Values estimated by a neural network for materials that may not exist (not first-principles results):

1. trigonal TiSn₃V₈ intermetallic in No. 156: ML-r2SCAN product of resistivity and electron mean free path along the most favourable axis 23.5 ×10⁻¹⁶ Ω m²
2. Zr6P2O in C2/m: ML-r2SCAN product of resistivity and electron mean free path along the most favourable axis 14.8 ×10⁻¹⁶ Ω m²
3. orthorhombic Ca2 Pt3 Rh4 Si5 in No. 62: ML-r2SCAN product of resistivity and electron mean free path along the most favourable axis 20.4 ×10⁻¹⁶ Ω m²
4. tetragonal Rh₃CaMn₂ intermetallic in No. 123: ML-r2SCAN product of resistivity and electron mean free path along the most favourable axis 11.1 ×10⁻¹⁶ Ω m²
5. trigonal indium hafnium nitride (In₂Hf₄N₃) in No. 164: ML-r2SCAN product of resistivity and electron mean free path along the most favourable axis 13.7 ×10⁻¹⁶ Ω m²
6. orthorhombic Ag2 S1 Sb1 in No. 38: ML-r2SCAN product of resistivity and electron mean free path along the most favourable axis 12.4 ×10⁻¹⁶ Ω m²
7. monoclinic vanadium tantalum selenide (VTaSe₄) in No. 12: ML-r2SCAN+rVV10 product of resistivity and electron mean free path along the most favourable axis 49.0 ×10⁻¹⁶ Ω m²
8. orthorhombic Ti₃WGa₄ intermetallic in No. 51: ML-r2SCAN product of resistivity and electron mean free path along the most favourable axis 14.5 ×10⁻¹⁶ Ω m²
9. orthorhombic zirconium tin germanide (Zr₅Sn₂Ge₂) in No. 64: ML-r2SCAN product of resistivity and electron mean free path along the most favourable axis 19.7 ×10⁻¹⁶ Ω m²
10. Ti2Co3Si4 in Cmce: ML-r2SCAN product of resistivity and electron mean free path along the most favourable axis 14.6 ×10⁻¹⁶ Ω m²
11. trigonal calcium nickel copper germanide (Ca₂NiCuGe₂) in No. 156: ML-r2SCAN product of resistivity and electron mean free path along the most favourable axis 10.0 ×10⁻¹⁶ Ω m²
12. tetragonal CrRh₂Au intermetallic in No. 123: ML-r2SCAN product of resistivity and electron mean free path along the most favourable axis 7.5 ×10⁻¹⁶ Ω m²
13. Mn3TiSe8 in P21/c: ML-r2SCAN+rVV10 product of resistivity and electron mean free path along the most favourable axis 44.1 ×10⁻¹⁶ Ω m²
14. orthorhombic lanthanum zinc silicide (La₂Zn₃Si₆) in No. 63: ML-r2SCAN product of resistivity and electron mean free path along the most favourable axis 28.5 ×10⁻¹⁶ Ω m²
15. orthorhombic Hf₅Ir₆Zn intermetallic in No. 71: ML-r2SCAN product of resistivity and electron mean free path along the most favourable axis 6.31 ×10⁻¹⁶ Ω m²
16. tetragonal Ca₂Ag₄In₃Al intermetallic in No. 115: ML-r2SCAN product of resistivity and electron mean free path along the most favourable axis 10.5 ×10⁻¹⁶ Ω m²